Estimates, from a fitted model

# ML-estimated refractive index; ML-estimated Debye temperature [K]; ML-estimated bandgap [eV]; ML-estimated melting temperature T_m [kelvins]; ML-estimated average atomic volume [Å³ per atom]
KSb3F10: 1.55, 213, 5.15, 609, 16.8
AlC2PPb2O10: 1.89, 335, 4.41, 1175, 12.5
Ba0.06Mg0.2Mn0.04Fe0.7H2O2: 1.73, 464, 2.92, 863, 8.5
CaMg(TiO3)2: 2.27, 667, 3.49, 1979, 10.6
Na0.467K0.439Tl0.028Li0.066NbO3: 2.18, 480, 3.41, 1494, 12.9
Fe0.7Mg0.2Co0.075Mn0.025O2H2: 1.73, 491, 2.92, 881, 8.3
Nb2P4S15: 2.39, 216, 1.79, 788, 25
Mn2Sn2S5: 3.03, 239, 1.32, 1143, 21
Re3Te7Cl7: 3.06, 155, 1.07, 800, 28
NaGaGeH2O5 (Imma): 1.65, 441, 4.87, 1059, 10.9
BaLaAlO4: 1.93, 408, 5.92, 1993, 15.0
H2C2BrF3: 1.50, 178, 5.70, 250, 13.5
TiRu2O6: 2.30, 586, 0.43, 1743, 10.5
CdClF: 1.76, 239, 5.61, 1025, 18.0
KAlGe2O6: 1.68, 496, 5.45, 1494, 13.0
K0.9Cs0.1Cl: 1.49, 213, 8.25, 979, 32
TlGaCl4: 1.75, 140, 4.77, 512, 30
PbW0.4Mo0.6O4: 2.27, 234, 3.53, 1317, 14.9
PFeO3: 1.75, 490, 3.26, 1253, 11.4
KGd(SO4)2: 1.61, 365, 6.72, 1116, 13.1
K3CsMnCl6: 1.56, 206, 5.13, 823, 30
CdFeSnP3: 4.12, 317, 0.50, 1015, 19.3
LiH3AsO4F: 1.49, 375, 5.90, 659, 10.6
Ce2SiGeO4: 2.35, 372, 1.62, 1940, 15.8